Every entry in this file is a machine-learned estimate of what the listed functional would return, not a calculated or measured result. Some random noise has been added.

Question: For a Ti interstitial defect complexed with Au at the Zr position (Ti<sub>i</sub>–Au<sub>Zr</sub>) in zircon-type ZrSiO<sub>4</sub>, what is the binding energy for neutral pair from neutral constituents (isolated defects minus complex) in ML-hybrid DFT (HSE06)? Answer: 8.1 eV.
The short answer is that the ML-r2SCAN+rVV10 relaxed separation energy per unit area for β-gallia-type gallium oxide (100) covered first with 7.6 atoms/nm² of N and then with cobalt(0001) (remark: this method failed a lab check: a work of adhesion's change between two substrates) is 0.47 J/m^2.
When a single B interstitial at the buried interface of a-AlO1.29N0.14-covered silicon(100) (remark: an idealized interface; a learned potential made the glass) is treated with ML-DFT (r2SCAN), the segregation energy is -0.5 eV.
The ML-r2SCAN+rVV10 data give the relaxed separation work for ditungsten boride (101) covered first with an amount of O equivalent to 1/2 ML and then with antimony(0001) (remark: this method has passed no lab check, and failed one on pairs that react) as 1.52 J/m^2.
